| crystal | functional | remark | ΔE$_{f}$ [eV per atom] |
|---|---|---|---|
| melt-quenched amorphous Sn$_{0.38}$In$_{0.33}$Zn$_{0.29}$O$_{1.545}$ | ML-r²SCAN+rVV10 | a learned potential made the glass | -1.7 |
| melt-quenched amorphous In$_{2}$O$_{3}$-SnO$_{2}$-ZrO$_{2}$-La$_{2}$O$_{3}$ (34 mol% SnO$_{2}$, 24.1 mol% ZrO$_{2}$ and 7.1 mol% La$_{2}$O$_{3}$, balance In$_{2}$O$_{3}$) | ML-r²SCAN+rVV10 | a learned potential made the glass | -2.3 |
| melt-quenched amorphous Bi$_{2}$O$_{3}$-CaO-Al$_{2}$O$_{3}$ (34.7 mol% CaO and 4.1 mol% Al$_{2}$O$_{3}$, balance Bi$_{2}$O$_{3}$) | ML-r²SCAN+rVV10 | a learned potential made the glass | -1.7 |
| melt-quenched amorphous Te$_{76}$Hf$_{24}$ | ML-r²SCAN+rVV10 | a learned potential made the glass | -0.4 |
| melt-quenched amorphous Te$_{43}$Ag$_{31}$Ge$_{19}$Sb$_{7}$ | ML-r²SCAN+rVV10 | a learned potential made the glass | 0.0 |
| melt-quenched amorphous Zr$_{67}$H$_{33}$ (2.240 g/cc) | ML-r²SCAN+rVV10 | a learned potential made the glass | -0.2 |
| melt-quenched amorphous Si$_{0.58}$Y$_{0.42}$O$_{1.09}$N$_{0.47}$ | ML-r²SCAN+rVV10 | a learned potential made the glass | -2.8 |
| melt-quenched amorphous S$_{43}$Se$_{30}$Sb$_{27}$ | ML-r²SCAN+rVV10 | a learned potential made the glass | -0.1 |
| amorphous Si44Ba35Zr21 oxynitride with 14% N | ML-r²SCAN+rVV10 | a learned potential made the glass | -3.0 |
| a-Co$_{63}$B$_{19}$Fe$_{18}$ | ML-r²SCAN | a learned potential made the glass | 0.0 |
| amorphous Si43P28H29 at 2.183 g/cm³ | ML-r²SCAN+rVV10 | a learned potential made the glass | 0.1 |
| melt-quenched amorphous Ga$_{37}$Te$_{33}$Se$_{30}$ | ML-r²SCAN+rVV10 | a learned potential made the glass | -0.4 |
| amorphous Ge23In15Se33Te29 | ML-r²SCAN+rVV10 | a learned potential made the glass | -0.2 |
| amorphous Co52B17Fe31 | ML-r²SCAN | a learned potential made the glass | 0.0 |
| melt-quenched amorphous Al$_{0.51}$Hf$_{0.49}$O$_{0.7}$N$_{0.7}$ | ML-r²SCAN+rVV10 | a learned potential made the glass | -2.4 |
| melt-quenched amorphous ZrO$_{2}$-Y$_{2}$O$_{3}$ (27.4 mol% Y$_{2}$O$_{3}$, balance ZrO$_{2}$) | ML-r²SCAN+rVV10 | a learned potential made the glass | -3.8 |
| amorphous Ti43Ca37Si20 oxide | ML-r²SCAN+rVV10 | a learned potential made the glass | -3.3 |
| melt-quenched amorphous TiO$_{2}$/Ta$_{2}$O$_{5}$-doped HfO$_{2}$ (4.1 mol% TiO$_{2}$ and 2.6 mol% Ta$_{2}$O$_{5}$) | ML-r²SCAN+rVV10 | a learned potential made the glass | -3.7 |
| melt-quenched amorphous Se$_{61}$Sn$_{30}$Ge$_{9}$ | ML-r²SCAN+rVV10 | a learned potential made the glass | -0.3 |
| melt-quenched amorphous B$_{72}$O$_{17}$Si$_{11}$ (2.738 g/cc) | ML-r²SCAN+rVV10 | a learned potential made the glass | -0.3 |
| melt-quenched amorphous Si$_{0.9}$Ti$_{0.1}$O$_{1.71}$N$_{0.19}$ | ML-r²SCAN+rVV10 | a learned potential made the glass | -2.8 |
| melt-quenched amorphous Ga$_{53}$S$_{47}$ | ML-r²SCAN+rVV10 | a learned potential made the glass | -0.6 |
| amorphous Ti50Zr30Si20 oxide | ML-r²SCAN+rVV10 | a learned potential made the glass | -3.3 |
| melt-quenched amorphous Hf$_{0.55}$La$_{0.3}$Al$_{0.15}$O$_{1.45}$N$_{0.22}$ | ML-r²SCAN+rVV10 | a learned potential made the glass | -3.4 |